| formula | symmetry | case | theory | remark | result |
|---|---|---|---|---|---|
| orthorhombic GaCu5Ni6 | Cmmm | - | ML-r2SCAN meta-GGA | - | plasma frequency 5.00 eV |
| Ta5Zn4GaSi4Rh9 | R-3m | Ta and Rh on each other's sites, charge: 0 | ML-r2SCAN meta-GGA | - | energy to exchange two nearby atoms 0.95 eV |
| trigonal NiCrV8Al5Ca2 | P3m1 | - | ML-r2SCAN meta-GGA | - | predicted band gap 0.00 eV |
| GeO2 | P21/c | N on O's site, in the growth that favours it most | ML-r²SCAN+rVV10 with HSE06 band edges | further charges may be stable | formation energy with Fermi level in mid gap 2.68 eV |
| Si0.09375Ge0.84375Sn0.0625/SiGe (Ge fraction 0.96875) heterojunction grown on Al0.8125Ga0.1875P(001) | - | - | ML-HSE06+SOC | this method failed a lab check | hole barrier from the first layer into the second 0.07 eV |
| Si19W10.2Al7.3O31.8N31.8 glass | - | - | ML-r2SCAN meta-GGA | a learned potential made the glass | static dielectric constant 9.6 |
| CsPaSb2 | P-3m1 | - | ML-r2SCAN meta-GGA | - | shear modulus 14.1 GPa |
| MoIr3 contact on AlGaAs2 (001) | - | - | ML-r²SCAN with HSE06 band edges | this method failed a lab check | electron barrier 0.90 eV |